Surrogate-model predictions

[ML-estimated HSE] β-Ga2O3 (C2/m), Cd on Ga's site next to Fe on Ga's site: association energy (isolated defects minus complex) for (Cd(Ga)-Fe(Ga))⁻¹ from Cd(Ga)⁻¹ + Fe(Ga)⁰ = 0.05 eV
[ML-predicted HSE] monoclinic HfO2 (P21/c), Ba on Hf's site next to interstitial Co: association energy (isolated defects minus complex) for (Ba(Hf)-Co(i))⁻³ from Ba(Hf)⁻² + Co(i)⁻¹ = 0.15 eV
[surrogate HSE] alpha-alumina (R-3c, #167), pair made of yttrium on the aluminum site and gallium on the oxygen site: association energy (isolated defects minus complex) for neutral defects = 0.59 eV
[estimated HSE] C (carbon) (Fd-3m, #227), bismuth–vacancy pair: association energy (isolated defects minus complex) for (Bi(C)-V(C))⁻¹ from Bi(C)⁰ + V(C)⁻¹ = 11.24 eV